Within ML-r2SCAN with HSE06 band edges, MoIr on Ga2AsP(001) (remark: this method failed a lab check) is found to have an electron barrier of 1.01 eV.

Within ML-r2SCAN with HSE06 band edges, the Sc5Si3/β-Ga2O3(001) metal-semiconductor junction (remark: this method failed a lab check) is found to have an electron barrier of -0.11 eV.

Within ML-r2SCAN with HSE06 band edges, the Nb5Si3/6H-SiC(0001) metal-semiconductor junction (remark: this method failed a lab check) is found to have an electron barrier of 1.03 eV.

the SrSi/ZnO(0001) metal-semiconductor junction was studied in ML-r2SCAN with HSE06 band edges (remark: this method failed a lab check), where its electron barrier equals -0.84 eV.